According to ML-r2SCAN, Ba$_2$Sr$_5$Sc$_{12}$Ga$_5$ [P3m1, trigonal] has a heat of formation of -0.20 eV per atom.

At the ML-r2SCAN level, Y$_2$Ag [I4$_1$/a, tetragonal] shows a heat of formation of -0.19 eV per atom.